Output of a DFT surrogate for materials that may not exist (not simulated directly):

Cs2Nb2GeO7F6 (P-1, No. 2) by ML-DFT (r2SCAN) (remark: without LO-TO splitting) → ω_max(Γ) 1165 cm-1
K3Br2Cl5 (P4_222, No. 93), (001) surface plane by an ML model of the study of adsorption in HSE06 (starting from r2SCAN's structures) → Ead of S using HSE06 0.97 eV
Nb2Te4O13 (P-1, No. 2) by ML-DFT (r2SCAN) → formation energy -1.74 eV atom⁻¹
Cr2ZrSi6 (C222, No. 21), (010) surface plane by ML-DFT (r2SCAN) → E_ads(H) from r2SCAN -0.18 eV
amorphous bismuth silicon oxide (Bi0.96Si0.04O1.52) by ML-r2SCAN+rVV10 (remark: a learned potential made the glass) → modulus of elasticity 41.4 GPa
In0.1875Ga0.8125P–GaAs0.8125P0.1875 heterointerface, (001) orientation, at the in-plane lattice constant of In0.3125Al0.6875P by ML-HSE06 + SOC (remark: this method failed a lab check) → Ec(second layer) - Ec(first layer) -0.08 eV
V2CoAu2 (I4/mmm, No. 139), neutral v_Co center, Co-rich chemical potentials by ML-DFT (r2SCAN) → defect formation energy 1.49 eV
CaFeNpO5 (C2/c, No. 15) by ML-r2SCAN+U → electron band mass 3.5 m_e